{"compound": "SmLuCoNiO4", "space_group": "P-1", "method": "ML-r²SCAN+U", "formation energy from the elements [eV per atom]": -2.56}
{"compound": "amorphous Al31.7W5.2O63.1", "method": "ML-r²SCAN+rVV10", "remark": "a learned potential made the glass", "mass density [g/cm^3]": 4.04}
{"compound": "GaAlP2", "space_group": "Pna21", "system": "Mg on Al's site", "method": "an ML model of the study of a defect (r²SCAN, against HSE06's band edges, with one trapped carrier's self-interaction removed)", "remark": "further charges may be stable", "formation energy of the defect with the Fermi level at mid-gap, under growth conditions that favour it [eV]": 0.43}
{"compound": "Au host with Li solute at T = 450 K", "method": "ML-DFT-r2SCAN", "free energy of grain boundary segregation [eV]": -0.08}